Crystal  Method  Remark  W_sep [J/m2]
Fm-3m SrF2(111) on P63/mmc InS(0001)  ML-r2SCAN+rVV10  this method failed a lab check  0.24
CaHI (001) [P4/nmm] deposited on AlGaAs₂ (001) [P-4m2] [zincblende (100)]  ML-r2SCAN+rVV10  this method failed a lab check  0.28
Nb₆C₅ (11-1) [C2/m] deposited on TiC (100) [Fm-3m], fit 2  ML-r2SCAN+rVV10  this method failed a lab check  3.03
AgBr (100) [Fm-3m] deposited on As (0001) [R-3m]  ML-r2SCAN+rVV10  this method failed a lab check  0.50
Pt₃Si (10-1) [C2/m] deposited on GeTe (100) [Fm-3m]  ML-r2SCAN+rVV10  this method failed a lab check  1.71
MgO (100) [Fm-3m] deposited on MnAl (001) [P4/mmm]  ML-r2SCAN+rVV10  this method failed a lab check  1.05
In (101) [I4/mmm] deposited on NbP (001) [I4₁md], fit 3  ML-r2SCAN+rVV10  this method failed a lab check  2.98
P6/mmm YSi2(10-10) on F-43m BN(110)  ML-r2SCAN+rVV10  this method failed a lab check  0.74
Sn (100) [I4₁/amd] deposited on MgPd (110) [Pm-3m]  ML-r2SCAN+rVV10  this method failed a lab check  1.70
AuSn (10-10) [P6₃/mmc] deposited on Ba₂ZrO₄ (001) [I4/mmm]  ML-r2SCAN+rVV10  this method failed a lab check  0.76
P63/mmc BN(0001) on P-3c1 Mg4Nb2O9(0001)  ML-r2SCAN+rVV10  this method failed a lab check  0.46
F-43m BAs(110) on I-42m Cu2WS4(001)  ML-r2SCAN+rVV10  this method failed a lab check  0.25
RuP₂ (101) [Pnnm] deposited on MoTe₂ (0001) [P6₃/mmc], fit 2  ML-r2SCAN+rVV10  this method failed a lab check  0.76
BaI₂ (100) [Pnma] deposited on DyCl₃ (021) [Cmcm]  ML-r2SCAN+rVV10  this method failed a lab check  0.31
InGaO₃ (11-20) [P6₃/mmc] deposited on NaO (10-10) [P-62m]  ML-r2SCAN+rVV10  this method failed a lab check  1.56
Sn (101) [I4₁/amd] deposited on BaSe (100) [Fm-3m]  ML-r2SCAN+rVV10  this method failed a lab check  0.53
CoPt (001) [P4/mmm] deposited on GaS (0001) [P6₃/mmc]  ML-r2SCAN+rVV10  this method failed a lab check  0.98
CaF₂ (110) [Fm-3m] deposited on TeO₂ (100) [P4₁2₁2]  ML-r2SCAN+rVV10  this method failed a lab check  0.50
CdP₂ (100) [Pna2₁] deposited on Cu₂O (110) [Pn-3m]  ML-r2SCAN+rVV10  this method failed a lab check  1.28
Cmcm ZrSi2(010) on Ibam Ba2ZnAs2(110), fit 2  ML-r2SCAN+rVV10  this method failed a lab check  1.14
TaRu (101) [P4/mmm] deposited on SrH₂ (011) [Pnma], fit 3  ML-r2SCAN+rVV10  this method failed a lab check  1.88
GeTe (100) [Fm-3m] deposited on AlInS₂ (110) [I-42d]  ML-r2SCAN+rVV10  this method failed a lab check  0.44
TiIr₃ (100) [Pm-3m] deposited on CdZnTe₂ (100) [P-4m2] [zincblende (110)]  ML-r2SCAN+rVV10  this method failed a lab check  2.36
In (101) [I4/mmm] deposited on Ca₄As₂O (001) [I4/mmm]  ML-r2SCAN+rVV10  this method failed a lab check  0.83
SiO₂ (101) [I-42d] deposited on DyNiSb (110) [F-43m]  ML-r2SCAN+rVV10  this method failed a lab check  2.25
Au (111) [Fm-3m] deposited on TiN (100) [Fm-3m]  ML-r2SCAN+rVV10  this method failed a lab check  1.58
P4/nmm WO3(001) on I4/mmm Y2BiO2(101)  ML-r2SCAN+rVV10  this method failed a lab check  1.69
P63/mmc Ta2GaC(0001) on Pnma Cr3C2(100), fit 4  ML-r2SCAN+rVV10  this method failed a lab check  5.60
InAs (110) [F-43m] deposited on Rh₂O₃ (100) [Pbcn]  ML-r2SCAN+rVV10  this method failed a lab check  1.62
BaS₃ (101) [P-42₁m] deposited on Rb₂S (111) [Fm-3m]  ML-r2SCAN+rVV10  this method failed a lab check  0.39
Al (100) [Fm-3m] deposited on NaCl (100) [Fm-3m]  ML-r2SCAN+rVV10  this method failed a lab check  0.24
Cmcm Ta3N5(110) on P-4m2 AlGaAs2(001) [zincblende (100)]  ML-r2SCAN+rVV10  this method failed a lab check  1.08